tetragonal Co₂PuB₂ (I4/mmm) was studied in ML-DFT (PBEsol), where its bulk resistivity at room temperature equals 22.7 uOhm cm.
hexagonal HgTi₂N (P6₃/mmc) was studied in ML-DFT (r2SCAN), where its bulk resistivity at room temperature equals 19.6 uOhm cm.
Within ML-DFT (r2SCAN), Sc8InSe4 (I4/m) is found to have a bulk resistivity at room temperature of 66 uOhm cm.
Sr4Bi3 (I-43d) was studied in ML-DFT (r2SCAN), where its bulk resistivity at room temperature equals 151 uOhm cm.